Provenance: each value below was estimated by a machine-learned model emulating the named method, and none was calculated or measured. Some random noise has been added.

In surrogate r²SCAN, the separation energy per unit area (after relaxation, impurity kept on the side that minimizes the energy) associated with a layer of Sn(100) on a substrate of V-terminated V$_2$AlC(0001) (211 MAX structure) with a sheet density of 7.0e14 N atoms per cm² sandwiched between them (remark: not checked against measurements) is 1.0 J m-2.
The relaxed work of adhesion obtained with surrogate r2SCAN+rVV10 for Ag(001) in contact with MoO$_2$(100) (tugarinovite structure) across an interface containing Si at a dose of 8.5e14 cm^-2 (remark: this method has passed no lab check, and failed one on pairs that react) is 1.78 J m-2.
Entry for B-terminated ScB$_2$(11$\bar{2}$1) (aluminium diboride structure) coated with W(110), with 6.0 atoms of S per square nanometre at the boundary (remark: this method has passed no lab check, and failed one on pairs that react): surrogate r2SCAN+rVV10 relaxed work of separation (cost per unit area of detaching the film, with the impurity on the more favourable face) = about 2.2 J m-2.
System: TiAl(101) in contact with CaO(001) (rock salt structure) across an interface containing 0.20 ML of F (remark: this method failed a lab check: a work of adhesion's change between two substrates); functional: surrogate r2SCAN+rVV10; relaxed work of separation (cost per unit area of detaching the film, with the impurity on the more favourable face): about 0.7 J m-2.
